Learned estimates of DFT results for real and hypothetical materials (not first-principles results)

a crystalline Ir₃Ni gate electrode on amorphous Al₂O₃ was studied in ML-r2SCAN (remark: a learned potential made the glass), where its rigid work of separation equals 1.26 J/m2.
Within ML-r2SCAN, AuZn on amorphous Al2O3 (remark: a learned potential made the glass) is found to have a rigid work of separation of 0.90 J/m2.
Within ML-r2SCAN, crystalline NbTiN2 on amorphous ZrO2 with 2 O/nm² between them (remark: a learned potential made the glass) is found to have a rigid work of separation of 3.63 J/m2.
a Sr₃Ca gate electrode on amorphous HfO₂, interfacial oxygen 4.5 nm⁻² was studied in ML-r2SCAN (remark: a learned potential made the glass), where its rigid work of separation equals 2.99 J/m2.
a Pb₃Au gate electrode on amorphous SiO₂ was studied in ML-r2SCAN (remark: a learned potential made the glass), where its rigid work of separation equals 0.06 J/m2.
Within ML-r2SCAN, a Pb₃Ni gate electrode on amorphous HfSiO₄ (remark: a learned potential made the glass) is found to have a rigid work of separation of 0.15 J/m2.
a PbBi gate electrode on amorphous ZrO₂ was studied in ML-r2SCAN (remark: a learned potential made the glass), where its rigid work of separation equals 0.20 J/m2.
a ZnPd gate electrode on amorphous ZrO₂ was studied in ML-r2SCAN (remark: a learned potential made the glass), where its rigid work of separation equals 1.04 J/m2.
Within ML-r2SCAN, MnLu on amorphous Al2O3 (remark: a learned potential made the glass) is found to have a rigid work of separation of 3.31 J/m2.
Within ML-r2SCAN, a ZrHf gate electrode on amorphous Al₂O₃ (remark: a learned potential made the glass) is found to have a rigid work of separation of 3.78 J/m2.
Within ML-r2SCAN, a largely disordered PtY gate electrode on amorphous ZrO₂, interfacial oxygen 7 nm⁻² (remark: a learned potential made the glass) is found to have a rigid work of separation of 3.87 J/m2.
Within ML-r2SCAN, a largely disordered Zn₃Os gate electrode on amorphous Al₂O₃ (remark: a learned potential made the glass) is found to have a rigid work of separation of 1.39 J/m2.
Within ML-r2SCAN, a crystalline Ti₃VN₄ gate electrode on amorphous HfSiO₄, interfacial oxygen 2 nm⁻² (remark: a learned potential made the glass) is found to have a rigid work of separation of 1.88 J/m2.
Within ML-r2SCAN, Mo3Pt on amorphous ZrO2 (remark: a learned potential made the glass) is found to have a rigid work of separation of 2.84 J/m2.
a crystalline MoTiN₂ gate electrode on amorphous HfO₂ was studied in ML-r2SCAN (remark: a learned potential made the glass), where its rigid work of separation equals 1.99 J/m2.
Within ML-r2SCAN, a crystalline TiC gate electrode on amorphous HfSiO₄, interfacial oxygen 4.5 nm⁻² (remark: a learned potential made the glass) is found to have a rigid work of separation of 2.59 J/m2.